ML estimates for possibly hypothetical materials

Calculations on cubic LaS(100) on top of MAX-phase Ti2AlN(10-10), coincidence cell 2 with ML-r²SCAN+rVV10 (remark: this method failed a lab check) yield an interface separation energy of 1.1 J/m². With ML-r²SCAN+rVV10, we obtain for spinel ZnCr2O4(111) on top of cubic BaZrO3(100) (remark: this method failed a lab check) an interface separation energy of 1.8 J/m².